- (130) RbLi₃Lu₂Se₅ surface (Cmcm): ML-DFT (r2SCAN) ionization potential 4.9 eV
- (001) lead tetrafluoride surface (I4/mmm): ML-r2SCAN+rVV10 ionization potential 10.3 eV
- (101) HgCdAsBr surface (P1̄): ML-DFT (r2SCAN) ionization potential 5.7 eV
- (11̄0) Ba₄InTaO₈ surface (P1̄): ML-DFT (r2SCAN) ionization potential 3.7 eV